{"compound": "hexagonal GaN(10-10)/tetragonal BaSrTi2O6(100) [perovskite (110)] stack", "method": "ML-r2SCAN+rVV10", "remark": "this method failed a lab check", "interface separation energy [J/m^2]": 1.48}
{"compound": "In0.125Al0.6875Ga0.1875As0.875P0.125/In0.9375Al0.0625As0.4375P0.5625 heterostructure, strained to In0.8125Al0.1875P (001)", "method": "ML-HSE06+SOC", "remark": "this method failed a lab check", "hole barrier from In0.125Al0.6875Ga0.1875As0.875P0.125 into In0.9375Al0.0625As0.4375P0.5625 [eV]": -0.17}
{"compound": "Mg2AgGa5", "space_group": "I4/mmm", "method": "ML-r2SCAN", "shear modulus G [GPa]": 17.1}
{"compound": "NbS2/1L-WSi2N4", "method": "ML-r2SCAN+rVV10 with HSE06 band edges", "remark": "this method failed a lab check", "Schottky barrier to the conduction band [eV]": 2.39}
{"compound": "triclinic K4CaP14", "space_group": "P1, triclinic", "system": "calcium-site vacancy", "method": "ML-HSE06", "remark": "further charges may be stable", "transition level ε(0/-1) measured from the VBM [eV]": 0.78}
{"compound": "orthorhombic ErBiGeO5", "space_group": "Pbca, orthorhombic", "method": "ML-HSEsol", "remark": "4f levels left out", "estimated E_gap [eV]": 4.79}
{"compound": "amorphous 90ZrO2-10ZnO (mol%)", "method": "ML-r2SCAN+rVV10", "remark": "a learned potential made the glass", "Young's modulus (Y) [GPa]": 138}
{"compound": "cubic Li8SiSe6", "space_group": "I-43m, cubic", "system": "selenium-site vacancy, defect formation energy minimized over growth conditions", "method": "ML-r2SCAN with HSE06 band edges", "remark": "further charges may be stable", "ΔHf (EF = E_VBM + Eg/2) [eV]": 1.85}